crystal  symmetry  case  functional  remark  result
1L MoS2 supported on W (110)  -  -  ML-r2SCAN+rVV10 with HSE06 band edges  this method failed a lab check  electron barrier 0.8 eV
GeO(SO3)  Pnma  -  ML-DFT-r2SCAN  -  electronic permittivity 3.1
Rb4AgAuBi2  C2/m  -  ML-r2SCAN+rVV10  -  electron effective mass 0.3 electron masses
interface of In0.3125Ga0.6875As0.4375P0.5625 with AlAs0.125P0.25Sb0.625, coherently strained to (001)-oriented AlAs0.8125Sb0.1875  -  -  ML-HSE06+SOC  this method failed a lab check  electron barrier from the first layer into the second 0.2 eV
MnBeSi3S4O  P1  -  ML-DFT-r2SCAN  -  electron effective mass 1.1 electron masses
film of Ta3S2 (010) on GdNbO4 (010)  -  -  ML-r2SCAN+rVV10  this method failed a lab check  work of separation 0.4 J/m²
interface of NaTa0.25Nb0.75O3 with BaTiO3, coherently strained to (001)-oriented NaSbO3  -  -  an ML model of a dielectric-dependent hybrid+SOC  this method failed a lab check  electron barrier from the first layer into the second 0.1 eV
CsKRbPtO2  C2/m  -  ML-DFT-HSE06  -  electronic permittivity 3.6
Co7NiMo8  P-3m1  -  ML-DFT-r2SCAN  -  formation energy 0.1 eV per atom
AuRhSi3  Cmcm  (130) surface  ML-DFT-r2SCAN  -  surface energy 1.0 J/m²
CsRbP2O6  Cm  -  ML-DFT-r2SCAN  -  static dielectric constant 5.6
interface of InGaP (In content 56.25%) with In0.1875Al0.75Ga0.0625P, coherently strained to (001)-oriented GaAs  -  -  ML-HSE06+SOC  this method failed a lab check  hole barrier from the first layer into the second 0.3 eV
RhSb–AlN (10-10) interface  -  -  ML-DFT-r2SCAN  -  interface energy 2.5 J/m²
amorphous Si83Ta17 oxynitride with 40% N  -  -  ML-DFT-r2SCAN  a learned potential made the glass  estimated gap with tail states 2.3 eV
P-62m Pt2Ge(11-21) on Imma MgB7(001), fit 2  -  -  ML-r2SCAN+rVV10  this method failed a lab check  work of separation 3.3 J/m²
Sc6Ga2ON  Fm-3m  -  ML-DFT-r2SCAN  -  plasma frequency 3.1 eV
29.9Sc2O3-57.1SiO2-13MgO glass (mol%)  -  -  ML-DFT-r2SCAN  a learned potential made the glass  formation energy -3.3 eV/atom
La2Mn2O7  Fd-3m  oxygen interstitial migration, path: the easiest  ML-r2SCAN+U on a learned potential's paths  -  migration barrier 1.1 eV
ZnPbNClO  P21/c  O(N)  ML-DFT-HSE06  further charges may be stable  transition level above valence band (+1/0) 1.6 eV
Rb2Zn6O7  Pnnm  (010) surface  ML-DFT-r2SCAN  -  ionization energy 4.5 eV
GaN covered by Sc0.9Ta0.1O1.6  -  -  ML-r2SCAN with hybrid band edges  a learned potential made the glass; this method failed a lab check  electron barrier 1.7 eV
Ti10Fe3Ni3S22  P1  -  ML-DFT-r2SCAN  -  formation energy -1.3 eV per atom
LaPtAu  Imma  (011) surface  ML-DFT-r2SCAN  -  adsorption energy of OH by r2SCAN -1.9 eV
interface of HgZnS (Hg content 31.25%) with GaP, coherently strained to (001)-oriented GaP  -  -  ML-HSE06+SOC  this method failed a lab check  hole barrier from the first layer into the second -0.6 eV
FeO bilayer  -  -  ML-r2SCAN+rVV10  this method failed a lab check  work of separation 0.42 J/m²
Ba(N3)2  P21/m  (001) surface, from the bulk band edges  ML-DFT-HSE06  -  ionization energy 7.0 eV
La  P63/mmc  Y in dilute solid solution  ML-DFT-r2SCAN  -  heat of solution from its element 0.2 eV
Er2Ta3Al3Zn3Ga6  Cm  (021) surface  ML-DFT-r2SCAN  -  work function 4.2 eV
Ca2AuGe2  C2/c  -  ML-DFT-r2SCAN  -  formation energy -0.7 eV per atom
Zr3GeN  Cmcm  -  ML-DFT-HSE06  -  estimated band gap 0.0 eV
ZnV2O6(021) surface  C2/c  from the bulk band edges  ML-DFT-HSE06  -  ionization energy 9.8 eV
Ti on 4H-SiC(000-1)  -  -  ML-DFT-r2SCAN  -  interface energy -1.5 J/m²